Estimated by a model fitted to DFT

Calculations on the Pd_Si–C_i center in Si with ML-estimated HSE06 yield an E_bind (> 0 is attractive) for (Pd_Si–C_i)⁰ from Pd_Si⁰ + C_i⁰ of 1.6 eV.
Calculations on Li on Si's site next to S on O's site in α-quartz SiO2 in P3221 with ML-HSE06 yield an E_bind (> 0 is attractive) for E_F at midgap of 3.84 eV.
Calculations on the Ag_Zr–Ga_Zr center in baddeleyite (ZrO2) with ML-estimated HSE06 yield an E_bind (> 0 is attractive) for (Ag_Zr–Ga_Zr)⁻¹ from Ag_Zr⁰ + Ga_Zr⁻¹ of 0.93 eV.
With surrogate HSE06, we obtain for Ga on C's site next to interstitial F in 4H-SiC in P63mc an E_bind (> 0 is attractive) for E_F at the VBM of 1.27 eV.
Calculations on La on Al's site next to Mo on Al's site in α-Al2O3 in R-3c with ML-estimated HSE06 yield an E_bind (> 0 is attractive) for neutral pair from neutral constituents of 0.28 eV.
Calculations on the Sr_Ga–K_i center in GaAs (gallium arsenide) with surrogate HSE06 yield an E_bind (> 0 is attractive) for E_F at midgap of 0.48 eV.
With ML-estimated HSE06, we obtain for the K_Hf–La_Hf center in m-HfO2 an E_bind (> 0 is attractive) for (K_Hf–La_Hf)⁺¹ from K_Hf⁺¹ + La_Hf⁰ of 0.51 eV.
Calculations on F on O's site next to Re on Hf's site in HfZrO4 in Pc (an ordered alloy) with surrogate HSE06 yield an E_bind (> 0 is attractive) for E_F at midgap of -0.2 eV.
With ML-HSE06, we obtain for the Ti_Ga–Cr_i center in beta-Ga2O3 an E_bind (> 0 is attractive) for neutral pair from neutral constituents of 0.12 eV.
Calculations on the Sc_Ga–Zn_Ga center in InGaZnO4 (indium gallium zinc oxide) in #10 (ordered alloy phase) with ML-predicted HSE06 yield an E_bind (> 0 is attractive) for (Sc_Ga–Zn_Ga)⁻¹ from Sc_Ga⁰ + Zn_Ga⁻¹ of 0.04 eV.
Calculations on the F_Ge–Li_i center in Ge with surrogate HSE06 yield an E_bind (> 0 is attractive) for (F_Ge–Li_i)⁰ from F_Ge⁻¹ + Li_i⁺¹ of 1.13 eV.
With estimated HSE06, we obtain for the Fe_Zn–Sn_Zn center in ZnSe (zinc selenide) an E_bind (> 0 is attractive) for E_F at the VBM of -0.13 eV.